crystal & space group & theory & hole mass [m_e] \\
\hline
KY2AlSnTe7 & Cmc21 & ML-r2SCAN+rVV10 & 0.70 \\
Al1 Dy3 In1 S6 Si1 Te3 & P$\bar{3}$1m, No. 162 & ML-r2SCAN+rVV10 & 2.19 \\
Cl9 Cs1 K2 Mn3 & R$\bar{3}$m, No. 166 & ML-r2SCAN+U+rVV10 & 5.2 \\
F2 Na2 S1 & C2/m, No. 12 & ML-DFT (r2SCAN) & 3.4 \\
Ba4 Ge4 Te11 & Pnnm, No. 58 & ML-r2SCAN+rVV10 & 0.97 \\
Cu1 Rb2 Te4 V1 & Fddd, No. 70 & ML-r2SCAN+rVV10 & 0.99 \\
Cu2YO2(GaO3) & P21/c & ML-r2SCAN+U & 7.2 \\
Bi2 I2 Mg1 Mn1 S4 & C2/m, No. 12 & ML-DFT (r2SCAN) & 1.69 \\
Br4 I2 Li2 Te1 & P$\bar{1}$, No. 2 & ML-r2SCAN+rVV10 & 1.58 \\
F6 Ga2 Hf1 & P4$_2$/mnm, No. 136 & ML-DFT (r2SCAN) & 1.61 \\
C$_9$H$_7$NO$_4$ & P2$_1$, No. 4 & ML-r2SCAN+rVV10 & 8.0 \\
Pa2PbO7 & R-3m & ML-DFT (r2SCAN) & 1.72 \\
NiHPN3·2H2O & P21/c & ML-r2SCAN+rVV10 & 6.5 \\
LiAlP2Se2S4 & P21 & ML-r2SCAN+rVV10 & 1.54 \\
Na4Mg3C6N10 & I41/a & ML-DFT (r2SCAN) & 5.4 \\
Rb5BrCl4 & R-3m & ML-r2SCAN+rVV10 & 4.6 \\
Al1 Co4 Cu1 Se8 & F$\bar{4}$3m, No. 216 & ML-DFT (r2SCAN) & 2.77 \\
CdGaON & Pmn21 & ML-DFT (r2SCAN) & 1.14 \\
Cr2 O8 Rb1 Sc1 & P$\bar{3}$m1, No. 164 & ML-DFT (r2SCAN) & 3.15 \\
Mn3OF5 & P1 & ML-r2SCAN+U & 5.9 \\
Hf1 Mn1 O6 Sr2 & R$\bar{3}$, No. 148 & ML-r2SCAN+U & 2.47 \\
Ag3Ga3W2O12 & Ia-3d & ML-r2SCAN+U & 7.2 \\
beryllium tungstate & I$\bar{4}$, No. 82 & ML-DFT (r2SCAN) & 4.8 \\
YFeSc2O6 & Pna21 & ML-r2SCAN+U & 8.6 \\